compound, space group, method, r2SCAN gap without the coupling [eV]
monoclinic lead scandium fluoride PbSc2F8, C2/m, ML-r2SCAN meta-GGA, 5.55